Within ML-DFT-r2SCAN, the La5AgSi2 (001) surface in P-4m2 is found to have a work function Φ of 2.72 eV. the Zr5As3N (11-22) surface in P63/mcm was studied in ML-DFT-r2SCAN, where its work function Φ equals 3.59 eV.